Machine-learning estimates, not calculations

ML-predicted hybrid DFT (HSE06) gives Ge_In–Mn_i in c-indium(III) oxide a complex binding energy (neutral defects, isolated defects minus complex) of 0.29 eV.
ML-estimated hybrid DFT (HSE06) predicts that C_Zn–Li_Zn in zinc(II) oxide (ZnO) has a complex binding energy (p-type limit, E_F = E_v, isolated defects minus complex) of 1.2 eV.
ML-predicted DFT (r2SCAN) gives diffusion of the Lu_Co-V_Co complex in cobalt disilicide (CoSi2) (space group Fm-3m) (fluorite-type) a migration barrier of 2.79 eV.
surrogate hybrid DFT (HSE06) gives V_Zn–F_i in zinc telluride (ZnTe) (remark: shallow levels aren't counted) a (1-/2-) thermodynamic transition level above the valence band edge of 0.96 eV.
ML-estimated hybrid DFT (HSE06) predicts that Hf_Si–N_i in α-quartz silicon dioxide (space group P3221) has a complex binding energy (E_F = E_v + E_g/2, isolated defects minus complex) of 0.55 eV.
ML-estimated DFT (r2SCAN) predicts that As diffusing interstitially in aluminum oxide (Al2O3) (space group R-3c) (corundum, q = +3) has a migration barrier of 2.91 eV.
ML-hybrid DFT (HSE06) predicts that a complex of vanadium substituting for Si and Li in an interstitial position in 4H-silicon carbide (remark: shallow levels aren't counted) has a (1+/0) thermodynamic transition level above the valence band edge of 1.37 eV.
surrogate hybrid DFT (HSE06) predicts that Br_N–K_B in h-boron nitride (space group P63/mmc) (remark: shallow levels aren't counted) has a (2+/1+) thermodynamic transition level above the valence band edge of 0.79 eV.